Formula  Method  Remark  Result
CdSSe (Se fraction 0.5625)/In0.1875Al0.8125As0.8125Sb0.1875 heterojunction grown on InP(110)  ML-HSE06 with spin–orbit coupling  this method failed a lab check  VBO (CdS0.4375Se0.5625 − In0.1875Al0.8125As0.8125Sb0.1875) -0.9 eV
In0.25Al0.4375Ga0.3125Sb/In0.5Al0.5As0.4375Sb0.5625 on InAs(110)  ML-HSE06 with spin–orbit coupling  this method failed a lab check  VBO (In0.25Al0.4375Ga0.3125Sb − In0.5Al0.5As0.4375Sb0.5625) 0.4 eV
In0.625Al0.375As0.5625P0.4375/In0.5Al0.0625Ga0.4375As heterojunction grown on InP(001)  ML-HSE06 with spin–orbit coupling  this method failed a lab check  VBO (In0.625Al0.375As0.5625P0.4375 − In0.5Al0.0625Ga0.4375As) -0.3 eV
AlPSb (Sb fraction 0.25)/In0.4375Al0.3125Ga0.25As heterojunction grown on Ge(001)  ML-HSE06 with spin–orbit coupling  this method failed a lab check  VBO (AlP0.75Sb0.25 − In0.4375Al0.3125Ga0.25As) -0.3 eV
In0.25Ga0.75As0.3125Sb0.6875/In0.4375Ga0.5625Sb on InP(001)  ML-HSE06 with spin–orbit coupling  this method failed a lab check  VBO (In0.25Ga0.75As0.3125Sb0.6875 − In0.4375Ga0.5625Sb) -0.3 eV
InGaAs (In fraction 0.4375)/AlGaAs (Al fraction 0.375) heterojunction grown on GaAs(001)  ML-HSE06 with spin–orbit coupling  this method failed a lab check  VBO (In0.4375Ga0.5625As − Al0.375Ga0.625As) 0.4 eV
ZnCdSe (Zn fraction 0.4375)/Zn0.25Mg0.75Se0.75Te0.25 heterojunction grown on GaAs(110)  ML-HSE06 with spin–orbit coupling  this method failed a lab check  VBO (Zn0.4375Cd0.5625Se − Zn0.25Mg0.75Se0.75Te0.25) 0.0 eV
In0.625Al0.375As0.9375P0.0625/In0.5625Ga0.4375As0.3125P0.6875 heterojunction grown on Si0.125Ge0.875(001)  ML-HSE06 with spin–orbit coupling  this method failed a lab check  VBO (In0.625Al0.375As0.9375P0.0625 − In0.5625Ga0.4375As0.3125P0.6875) 0.2 eV